Estimates, from a fitted model

# ML-estimated atomic volume [Å³]; ML-estimated incompressibility [GPa]; ML-estimated thermal conductivity κ [W/(m K)]
Ho16Fe8Pb17Pt4O57 is 14.11, 122, 1.5
Cs2TiH2O3F4 is 16.26, 23.2, 0.8
NaReSO$_{3}$ is 16.77, 31.8, 2.7
manganese iron tungsten oxide MnFeW$_{3}$O$_{8}$ is 11.26, 167, 4.9
Tb$_{2}$Mn$_{3}$C$_{6}$S$_{6}$N$_{8}$ is 18.38, 31.9, 2.3
lanthanum thallium nitride La$_{3}$Tl$_{2}$N$_{5}$ is 17.58, 101, 4.2
K$_{11}$In$_{5.4}$Al$_{0.6}$Bi$_{9}$ intermetallic is 37.9, 19.3, 0.75
cesium copper praseodymium selenide CsCu$_{3}$Pr$_{2}$Se$_{5}$ is 24.6, 46.1, 0.60
ScVSe2S8 is 23.4, 17.9, 1.5
Se$_{0.8}$Si$_{0.2}$Sr$_{0.73}$Te$_{0.27}$ (Fm$\bar{3}$m) is 29.5, 38.4, 0.74
B$_{3}$In$_{4}$N$_{4}$ is 14.40, 75, 20
Ti$_{2}$Te$_{4}$Cl$_{2}$O$_{11}$ is 15.91, 37.6, 1.3
strontium neodymium tungsten oxide Sr$_{3}$NdWO$_{9}$ is 14.55, 113, 1.3
Yb2Hf2O7 is 12.49, 187, 2.7
barium iron cobalt oxide Ba$_{2}$FeCoO$_{5}$ is 15.12, 98, 2.4
Ca$_{2}$Ta$_{2}$ClO$_{6}$ is 14.38, 107, 2.3